Properties predicted by machine learning for known or invented materials (not calculations).

## melt-quenched amorphous SiO$_{2}$–MgO–P$_{2}$O$_{5}$–K$_{2}$O (81.7 mol% SiO$_{2}$, 10.8 mol% MgO, 4.3 mol% P$_{2}$O$_{5}$, 3.2 mol% K$_{2}$O)
ML-r2SCAN+rVV10 results
remark: a learned potential made the glass
mean number of nearest neighbours around a cation: 4.3

## melt-quenched amorphous SiO$_{2}$–Al$_{2}$O$_{3}$–Na$_{2}$O–TiO$_{2}$ (75.9 mol% SiO$_{2}$, 12.7 mol% Al$_{2}$O$_{3}$, 7.8 mol% Na$_{2}$O, 3.6 mol% TiO$_{2}$)
ML-r2SCAN+rVV10 results
remark: a learned potential made the glass
mean number of nearest neighbours around a cation: 4.2